Estimates for ideal, clean interfaces

Calculations on Pm-3m PrHg(110) on Pnma YFeO3(110) with ML-estimated r2SCAN+rVV10 (remark: this method failed a lab check: work of separation) yield a work of separation of 2.2 J/m². Calculations on rhombohedral CaSnF6(01-12)/rhombohedral Al6Ge5(10-11) with ML-estimated r2SCAN+rVV10 yield a work of separation of 1 J/m². Calculations on Sr(111) in contact with ZrSiO4(101) with ML-estimated r2SCAN+rVV10 (remark: this method failed a lab check: a work of adhesion's change between two substrates) yield a work of separation of 1.4 J/m². With ML-estimated r2SCAN+rVV10, we obtain for cubic Pb(110)/cubic Rb2SnCl6(110) (remark: this method failed a lab check: work of separation) a work of separation of 0.3 J/m². Calculations on orthorhombic WTe2(001)/tetragonal Ba2SnO4(001) with ML-estimated r2SCAN+rVV10 (remark: this method failed a lab check: work of separation) yield a work of separation of 0.4 J/m². Calculations on tetragonal TiAl3(001)/orthorhombic Ag3Sn(001) with ML-estimated r2SCAN+rVV10 yield a work of separation of 2.3 J/m². Calculations on Pm-3m ZrIr3(110) on Fd-3m MgAl2O4(100) with ML-estimated r2SCAN+rVV10 (remark: this method failed a lab check: work of separation) yield a work of separation of 2.6 J/m². Calculations on cubic Au(111)/cubic LaPb3(100) with ML-estimated r2SCAN+rVV10 yield a work of separation of 2.1 J/m². Calculations on cubic HoHg(110)/monoclinic Te2O5(001) with ML-estimated r2SCAN+rVV10 (remark: this method failed a lab check: work of separation) yield a work of separation of 2.8 J/m². With ML-estimated r2SCAN+rVV10, we obtain for hexagonal NbAu2(10-10)/hexagonal BaAgSb(10-10) (remark: this method failed a lab check: work of separation) a work of separation of 1.5 J/m². With ML-estimated r2SCAN+rVV10, we obtain for tetragonal ZrAl3(001)/orthorhombic PtF4(010) (remark: this method failed a lab check: work of separation) a work of separation of 4.2 J/m². With ML-estimated r2SCAN+rVV10, we obtain for Be(0001) in contact with Pd2Si(10−11) (remark: this method has passed no lab check, and failed one on pairs that react) a work of separation of 2.6 J/m². Calculations on CoAl(110) in contact with GaPO4(01−12) with ML-estimated r2SCAN+rVV10 (remark: this method failed a lab check: a work of adhesion's change between two substrates) yield a work of separation of 1.2 J/m². With ML-estimated r2SCAN+rVV10, we obtain for P-4m2 Ga2AsP(100) [zincblende (110)] on F-43m AlAs(110) a work of separation of 2 J/m². Calculations on hexagonal Cd(0001)/cubic SrMg(100) with ML-estimated r2SCAN+rVV10 yield a work of separation of 1.3 J/m². Calculations on cubic LaB6(111)/tetragonal ZrH2(101) with ML-estimated r2SCAN+rVV10 yield a work of separation of 1.8 J/m². Calculations on cubic PdGa(110)/orthorhombic Mo2C(010) with ML-estimated r2SCAN+rVV10 yield a work of separation of 3.4 J/m². With ML-estimated r2SCAN+rVV10, we obtain for cubic Ta(100)/tetragonal Bi2MgO6(110) (remark: this method failed a lab check: work of separation) a work of separation of 8.5 J/m². With ML-estimated r2SCAN+rVV10, we obtain for cubic BP(110)/orthorhombic Au2O3(010) a work of separation of 3.6 J/m². With ML-estimated r2SCAN+rVV10, we obtain for Y(0001) in contact with tetragonal zirconia-structured HfO2(101) (remark: this method failed a lab check: a work of adhesion's change between two substrates) a work of separation of 2.1 J/m². With ML-estimated r2SCAN+rVV10, we obtain for orthorhombic Pd3Te2(010)/cubic Li3Sb(110) (remark: this method failed a lab check: work of separation) a work of separation of 1.4 J/m². Calculations on trigonal BaMg2As2(0001)/tetragonal BaTiO3(110) with ML-estimated r2SCAN+rVV10 yield a work of separation of 1.1 J/m². With ML-estimated r2SCAN+rVV10, we obtain for cubic Pd(100)/cubic Fe3Al(100) a work of separation of 4.3 J/m². With ML-estimated r2SCAN+rVV10, we obtain for P-3m1 Ni2In3(10-10) on P-3m1 BaMg2As2(0001) (remark: this method failed a lab check: work of separation) a work of separation of 1.4 J/m².